Calculated results with some random noise added

C on O's site in monoclinic HfO2 (P21/c) was studied in approximate HSE06, where its +3/+1 charge-state transition energy above the VBM equals 3.24 eV.